monoclinic TiGe2O6(11-1) slab in C2/c, from the bulk band edges | ML-HSE06 | ionization energy: 9.5 eV
orthorhombic C6H3Br3O2(102) slab in P2_12_12_1, from the bulk band edges | ML-HSE06 | ionization energy: 6.7 eV
monoclinic SrBi2O4(100) slab in C2/m, from the bulk band edges | ML-HSE06 | ionization energy: 5.2 eV
rhombohedral Os2Cl3(10-11) slab in R-3, from the bulk band edges | ML-r2SCAN | ionization energy: 5.7 eV
hexagonal Ni4ScGaO7(11-20) slab in P6_3/mmc, from the bulk band edges | ML-r2SCAN | ionization energy: 5.3 eV
tetragonal Be4CdS5(001) slab in I-4m2, from the bulk band edges | ML-HSE06 | ionization energy: 5.2 eV
triclinic C20H20N2O6(011) slab in P-1, from the bulk band edges | ML-HSE06 | ionization energy: 6.1 eV
triclinic Ca5(SbO4)3F(-112) slab in P-1, from the bulk band edges | ML-r2SCAN | ionization energy: 6.6 eV
trigonal Ca3P2S8(0001) slab in P-3m1, from the bulk band edges | ML-HSE06 | ionization energy: 6.2 eV
MgGeO3 in P21/c, (110) surface, from the bulk band edges | ML-r2SCAN | ionization energy: 7.8 eV
rhombohedral CsNdSe2(0001) slab in R-3m, from the bulk band edges | ML-r2SCAN+rVV10 (remark: 4f levels left out) | ionization energy: 2.0 eV
BaLaCuSe3 in Cmcm, (001) surface, from the bulk band edges | ML-r2SCAN+rVV10 | ionization energy: 4.7 eV
orthorhombic barium zinc oxide (BaZnO2) in Pnma, (101) surface plane, from the bulk band edges | ML-r2SCAN | ionization energy: 4.0 eV
orthorhombic MgMnGeO4(011) slab in Pnma, from the bulk band edges | ML-HSE06 | ionization energy: 5.4 eV
Sr19O18(O2) in P4/n, (001) surface, from the bulk band edges | ML-r2SCAN | ionization energy: 3.6 eV
monoclinic SbO(VO4) in C2, (112) surface plane, from the bulk band edges | ML-r2SCAN | ionization energy: 9.0 eV